At the ML-r²SCAN+rVV10 level, Tl$_{6}$Ge$_{2}$Se$_{7}$ [C2/c] shows a hole effective mass m$_{h}$* of 0.92 mₑ.